Calculated results with some random noise added

crystal, symmetry, case, theory, result
α-Al2O3, R-3c, titanium replacing an aluminum atom next to an Y_Al substitution, approximate HSE06, binding energy of the pair in charge state +1 -0.31 eV
bixbyite Y2O3, -, first-neighbour pair formed by the V_O defect and a vacancy left by a missing O atom, approximate HSE06, "complex binding energy, v_O(0) + v_O(+1) → v_O–v_O(+1) 0.46 eV"